Estimates for ideal, clean interfaces

Formula & Theory & Remark & Result \\
\hline
monoclinic CuAl(11$\bar{2}$)/cubic TmAu(110) stack & surrogate r2SCAN+rVV10 & - & work of separation (WoS) 2.54 J m⁻² \\
cubic Co$_{2}$FeAl(111)/tetragonal YB$_{4}$(110) stack & surrogate r2SCAN+rVV10 & - & work of separation (WoS) 4.22 J m⁻² \\
I4/m Hf5Te4(110) on I-42d AgGaTe2(101) & surrogate r2SCAN+rVV10 & this method failed a lab check: work of separation & work of separation (WoS) 0.73 J m⁻² \\
cubic LiZn(110)/cubic Pt(111) stack & surrogate r2SCAN+rVV10 & - & work of separation (WoS) 3.96 J m⁻² \\
cubic La(111)/cubic TaC(100) stack & surrogate r2SCAN+rVV10 & - & work of separation (WoS) 2.5 J m⁻² \\
Pt(001)/MgB-ended MgB$_{2}$(10$\bar{1}$4) stack & surrogate r2SCAN+rVV10 & this method has passed no lab check, and failed one on pairs that react & interfacial cleavage energy 4.19 J m⁻² \\
R-3m PtCoO2(0001) on Pmmn Cu3Al(100) & surrogate r2SCAN+rVV10 & - & work of separation (WoS) 5.35 J m⁻² \\
hexagonal ScB$_{2}$(10$\bar{1}$1)/cubic Ta(111) stack & surrogate r2SCAN+rVV10 & - & work of separation (WoS) 3.55 J m⁻² \\
cubic Li(100)/tetragonal MnPt(001) stack & surrogate r2SCAN+rVV10 & - & work of separation (WoS) 2.79 J m⁻² \\
monoclinic TiS$_{3}$(10$\bar{1}$)/cubic PbTe(100) stack & surrogate r2SCAN+rVV10 & - & work of separation (WoS) 0.37 J m⁻² \\
monoclinic YNbO$_{4}$(010)/orthorhombic BiGaO$_{3}$(010) stack & surrogate r2SCAN+rVV10 & - & work of separation (WoS) 0.27 J m⁻² \\
cubic Co$_{2}$FeAl(110)/cubic Mo(111) stack & surrogate r2SCAN+rVV10 & - & work of separation (WoS) 4.12 J m⁻² \\
Pm-3m TiTc(100) on Fd-3m LuIr2(110) & surrogate r2SCAN+rVV10 & - & work of separation (WoS) 5.03 J m⁻² \\
Pm-3m PrCd(100) on I41/amd ThCl4(001) & surrogate r2SCAN+rVV10 & this method failed a lab check: work of separation & work of separation (WoS) 1.23 J m⁻² \\
cubic YbIn(111)/cubic Cu(100) stack & surrogate r2SCAN+rVV10 & - & work of separation (WoS) 2.59 J m⁻² \\
rhombohedral KDyS$_{2}$(10$\bar{1}$4)/orthorhombic Si$_{2}$N$_{2}$O(100) stack & surrogate r2SCAN+rVV10 & - & work of separation (WoS) 1.43 J m⁻² \\
P-4m2 Ga2AsP(112) [zincblende (110)] on Fm-3m Mg2Si(110) & surrogate r2SCAN+rVV10 & - & work of separation (WoS) 1.13 J m⁻² \\
orthorhombic ScGe$_{2}$(010)/cubic CsAu(100) stack & surrogate r2SCAN+rVV10 & this method failed a lab check: work of separation & work of separation (WoS) 1.14 J m⁻² \\
I4/mcm W2B(001) on Cmcm LaRh(010) & surrogate r2SCAN+rVV10 & - & work of separation (WoS) 3.44 J m⁻² \\
cubic La(110)/orthorhombic BaZnF$_{4}$(010) stack & surrogate r2SCAN+rVV10 & this method failed a lab check: work of separation & work of separation (WoS) 0.78 J m⁻² \\
hexagonal Tm(10$\bar{1}$1)/cubic Pt(111) stack & surrogate r2SCAN+rVV10 & - & work of separation (WoS) 5.26 J m⁻² \\
Au(001)/Mo$_{2}$C(111) stack & surrogate r2SCAN+rVV10 & this method has passed no lab check, and failed one on pairs that react & interfacial cleavage energy 2.99 J m⁻² \\
cubic Al(111)/cubic TiRe(100) stack & surrogate r2SCAN+rVV10 & - & work of separation (WoS) 5.11 J m⁻² \\
tetragonal HfSiO$_{4}$(101)/cubic CdF$_{2}$(111) stack & surrogate r2SCAN+rVV10 & - & work of separation (WoS) 1.24 J m⁻² \\